Estimates for ideal, clean interfaces

With surrogate r2SCAN+rVV10, we obtain for ilmenite-type CaSnO<sub>3</sub>(0001) on top of rhombohedral Ba<sub>2</sub>PCl(0001) a work of separation per unit area of 0.2 J/m^2.